Estimates, from a fitted model

# ML-estimated mean atomic volume [Å³/atom]; ML-estimated H_V [GPa]; ML-estimated thermal conductivity [W/(m K)]; ML-estimated bulk modulus [gigapascals]
BiSe0.05S0.95I 30.1 0.75 0.69 23.4
Ba6La2Zr4O17 16.38 7.3 2.2 126
RbLiWH4O6 12.60 1.8 1.0 23.5
InH5NOCl4 15.63 0.67 0.9 15.4
ErLa2Sn 32.2 1.5 7.8 45.0
In0.4Ga0.6Sb 30.7 3.4 7.0 53
YbNd3S3I3Cl3 28.8 1.8 0.9 38.5
TaFe2Sn 14.35 7.4 13 178
SrPr2CoS5 22.2 3.1 1.1 67
C7H9BiCl2N 12.50 1.4 2.0 12.6
Hg2TlBO3F2 15.72 2.0 0.78 48.3
NaCoSb 21.5 2.9 6.4 38.7
MgAs2H7NO8 10.08 1.7 1.4 34.0
Ti2SiH8NOF5 9.48 2.7 1.6 29.3
La2RbS6Co 24.6 2.8 1.0 41.2
Sr3Al2Si3S12 (Ia-3d) 22.5 4.0 1.6 53
K2LiMnCl6 24.2 1.2 1.0 20.9
TlCuN3O6 13.72 1.7 1.4 24.2
GdAg2As2 20.7 2.1 6.9 74
BeAs 14.75 6.7 13 87
CrS2Cl2 21.8 2.0 2.4 20.9
Nb3I7 32.4 1.6 1.2 22.0
H11Si6I3N2 18.06 1.5 1.9 10.4
SrGa4MoN2O15 13.68 3.5 1.5 53